Values estimated by a neural network

formula & symmetry & functional & predicted E$_{gap}$ [eV] \\
\hline
Ti4GeTe3Se4 & P-42m & ML-HSE & 0.0 \\
Ag3AsO4 & P-3m1 & ML-HSE & 1.3 \\
C9H13Ga & P-1 & ML-HSE & 4.5 \\
AgBiHf$_2$O$_6$ & I4mm & ML-DD-RSH-CAM with spin-orbit coupling & 3.9 \\